Machine-learning estimates, not calculations

Calculations on Al on C's site next to Au on C's site in 3C-SiC (F-43m) with ML-predicted HSE06 (remark: shallow levels aren't counted) yield an E(2+/+) - E_VBM of 0.6 eV.